crystal, space group, method, incompressibility [GPa]
RbSr2NF2, P-3m1, ML-r2SCAN+rVV10, 53
Ti6Ga9CoIr8Ru6, Cm, ML-r2SCAN meta-GGA, 236
W3O6(V2O7), Amm2, ML-r2SCAN+rVV10, 155
CsTa2Cu4Se12, P2_1/c, ML-r2SCAN meta-GGA, 20.9